Compound	Method	Valence band offset Ev(MgGeAs2) − Ev(LiCl) [eV]
MgGeAs2(100) on LiCl(100)	ML-r²SCAN+rVV10 with HSE06 band edges	3.7